Rough figures, taken from calculations and perturbed at random

- 2H-WSe2 [P6_3/mmc], rhenium–vacancy complex (Re_W–V_Se): approximate hybrid DFT (HSE06) (remark: the donor level of Re_W is probably too deep) Eb ((Re_W-V_Se) (q = 0) from Re_W (q = 0) + V_Se (q = 0), positive if bound) 0.64 eV
- β-Ga2O3, nitrogen–zinc complex (N_O–Zn_Ga): approximate hybrid DFT (HSE06) Eb ((N_O-Zn_Ga) (q = +3) from N_O (q = +4) + Zn_Ga (q = -1), positive if bound) 2.09 eV
- α-Al2O3 [R-3c], Ca on Al's site next to Ge on Al's site: approximate hybrid DFT (HSE06) (+1/0) donor level above the valence band 0.86 eV
- h-BN, boron–nitrogen complex (B_N–N_B): approximate hybrid DFT (HSE06) Eb ((B_N-N_B) (q = 0) from B_N (q = 0) + N_B (q = 0), positive if bound) 6.69 eV
- diamond-cubic Ge, carbon–indium complex (C_Ge–In_Ge): approximate hybrid DFT (HSE06) Eb ((C_Ge-In_Ge) (q = -1) from C_Ge (q = 0) + In_Ge (q = -1), positive if bound) 0.77 eV
- wurtzite AlN, beryllium–sulfur complex (Be_Al–S_N): approximate hybrid DFT (HSE06) Eb ((Be_Al-S_N) (q = +1) from Be_Al (q = 0) + S_N (q = +1), positive if bound) 0.05 eV
- monoclinic ZrO2, chlorine–germanium complex (Cl_O–Ge_Zr): approximate hybrid DFT (HSE06) (remark: Cl_O–Ge_Zr(+5) may not be converged; the host may rearrange around Cl_O–Ge_Zr(+5)) (+5/+1) transition level above the valence band 0.06 eV
- rhombohedral LaAlO3 [R-3c], calcium–vacancy complex (Ca_La–V_O): approximate hybrid DFT (HSE06) Eb ((Ca_La-V_O) (q = 0) from Ca_La (q = -1) + V_O (q = +1), positive if bound) -0.01 eV
- 4H-SiC [P6_3mc], scandium–oxygen complex (Sc_Si–O_i): approximate hybrid DFT (HSE06) (+1/0) donor level above the valence band 0.58 eV
- monoclinic HfO2 [P21/c], F on O's site next to Nb on Hf's site: approximate hybrid DFT (HSE06) (remark: some electrons of F_O–Nb_Hf(-3) may be the host's own) (0/-3) transition level above the valence band 5.5 eV
- ZnTe [F-43m], oxygen hopping between interstitial positions, zinc-blende, doubly negative: approximate DFT (r2SCAN) migration barrier for 3D diffusion 1.67 eV
- TiO2 [P4_2/mnm], vacancy-mediated lanthanum diffusion on the titanium sublattice, rutile, net charge -5: approximate DFT (r2SCAN) (remark: The guest and the vacancy have formal charges of one sign, so they may repel, and be kept together only by the definition) migration barrier for 3D diffusion 1.88 eV
- diamond cubic Si, indium–platinum complex (In_Si–Pt_Si): approximate hybrid DFT (HSE06) (0/-1) acceptor level above the valence band 1 eV
- wurtzite GaN [P63mc], Ca on Ga's site next to a vacancy of N: approximate hybrid DFT (HSE06) (+1/0) donor level above the valence band 1.27 eV
- cubic Sc2O3, zirconium–vacancy complex (Zr_Sc–V_Sc): approximate hybrid DFT (HSE06) (remark: the host may rearrange around Zr_Sc–v_Sc(+2); the host may rearrange around Zr_Sc–v_Sc(+1)) (+2/+1) double donor level above the valence band 0.45 eV
- zinc-blende SiGe, vacancy–fluorine complex (V_Ge–F_i), chemically ordered alloy: approximate hybrid DFT (HSE06) (remark: v_Ge–F_i(+1) can rearrange into a lower defect; v_Ge–F_i can rearrange into a lower defect; v_Ge(0) can rearrange into a lower defect; F_i(+1) can rearrange into a lower defect; F_i can rearrange into a lower defect) Eb (EF at the VBM, positive if bound) 2.42 eV
- bixbyite In2O3, hydrogen–oxygen complex (H_i–O_i): approximate hybrid DFT (HSE06) Eb ((H_i-O_i) (q = -1) from H_i (q = +1) + O_i (q = -2), positive if bound) 1.41 eV
- zinc-blende InP [F-43m], Be on In's site next to S on P's site: approximate hybrid DFT (HSE06) Eb ((Be_In-S_P) (q = 0) from Be_In (q = -1) + S_P (q = +1), positive if bound) 0.22 eV
- HfZrO4 [Pc], nitrogen–nitrogen complex (N_O–N_O), chemically ordered alloy: approximate hybrid DFT (HSE06) Eb ((N_O-N_O) (q = +2) from N_O (q = +1) + N_O (q = +1), positive if bound) 3.09 eV
- zinc-blende GaSb [F-43m], gallium–vacancy complex (Ga_Sb–V_Sb): approximate hybrid DFT (HSE06) (remark: Ga_Sb–v_Sb(-3) can rearrange into a lower defect; the host may rearrange around Ga_Sb–v_Sb(-3); Ga_Sb–v_Sb can rearrange into a lower defect) (-1/-3) transition level above the valence band 0.44 eV
- GaAs [F-43m], hafnium hopping between interstitial positions, zinc-blende, singly positive, unpaired electrons: 3: approximate hybrid DFT (HSE06) (remark: The search reached its limit of time before it had tried every likely hop, so a lower path is likelier than usual; If the spin changes on the way, to 1 unpaired electrons, the barrier in r2SCAN could be as low as 0.88 eV) migration barrier for 3D diffusion 1.75 eV
- LiTaO3 [R3c], Si migration by the interstitial mechanism, rhombohedral, charge +2: approximate DFT (r2SCAN) migration barrier for 3D diffusion 2.77 eV
- YOF [R-3m], manganese hopping between interstitial positions, rhombohedral, doubly positive, unpaired electrons: 5: approximate DFT (r2SCAN) (remark: In r2SCAN the search met a form with two or more host atoms on other elements' sites, 2.6 eV under the path's top) E_mig within the (0 0 1) plane 3.38 eV
- fluorite CaF2, vacancy–hydrogen complex (V_Ca–H_i): approximate hybrid DFT (HSE06) (remark: v_Ca–H_i(-3) may not be converged) Eb ((V_Ca-H_i) (q = -3) from V_Ca (q = -2) + H_i (q = -1), positive if bound) -0.93 eV
- molybdenite (MoS2) [P6_3/mmc], niobium–vacancy complex (Nb_Mo–V_Mo): approximate hybrid DFT (HSE06) (0/-1) acceptor level above the valence band -0.01 eV
- Si2N2O [Cmc21], F on O's site next to a vacancy of Si: approximate hybrid DFT (HSE06) (remark: the host may rearrange around F_O–v_Si(0); the host may rearrange around F_O(0); v_Si can rearrange into a lower defect) Eb (neutral pair from neutral constituents, positive if bound) 5.62 eV
- sphalerite (ZnS), aluminum–sodium complex (Al_Zn–Na_Zn): approximate hybrid DFT (HSE06) Eb (neutral pair from neutral constituents, positive if bound) 4.07 eV
- Ti [P6_3/mmc], vacancy-mediated tin diffusion on the titanium sublattice, hcp: approximate DFT (r2SCAN) E_mig within the (0 0 1) plane 1 eV
- tetragonal SrTiO3 [I4/mcm], aluminum substitutional on titanium: approximate hybrid DFT (HSE06) (remark: sensitive to the host's soft mode; the perfect host can distort, which the reference lacks) (+1/-1) transition level above the valence band 0.2 eV
- β-Si3N4 [P6_3/m], hydrogen–oxygen complex (H_i–O_i): approximate hybrid DFT (HSE06) Eb ((H_i-O_i) (q = +1) from H_i (q = +1) + O_i (q = 0), positive if bound) 0.15 eV
- InGaZnO4 [P2/m], lithium–vacancy complex (Li_Zn–V_In), chemically ordered alloy: approximate hybrid DFT (HSE06) (remark: Li_Zn–v_In(0) can rearrange into a lower defect; the host may rearrange around Li_Zn–v_In(0); Li_Zn–v_In can rearrange into a lower defect; the host may rearrange around v_In(0)) Eb ((Li_Zn-V_In) (q = 0) from Li_Zn (q = 0) + V_In (q = 0), positive if bound) 1.38 eV
- cubic Y2O3 [Ia-3], vacancy of O next to a vacancy of Y: approximate hybrid DFT (HSE06) (remark: the host may rearrange around v_O–v_Y(+2)) (+2/-1) transition level above the valence band 1.53 eV